Estimates, from a fitted model

Columns: ML-estimated θ_D [kelvin]; ML-estimated atomic volume [Å³]; ML-estimated thermal conductivity [W/(m K)]; ML-estimated Vickers hardness H_V [GPa]
Ti1.83Ni2Sn1.17 (P4_2/mnm): 369, 15.12, 5.4, 8.5
Mn2Sb2S: 232, 21.4, 5.1, 2.20
Nb0.11Mo0.89: 441, 15.73, 110, 3.80
Li2AlP2: 507, 16.88, 4.6, 5.1
Nd4In5O13: 411, 13.95, 4.6, 7.9
Mg3Ga2Si3O12: 696, 9.68, 4.0, 14.4
Pr0.98Sb0.243Bi0.567Te1.21: 194, 31.2, 8.0, 1.91
AgPt2As2: 201, 17.16, 12, 3.34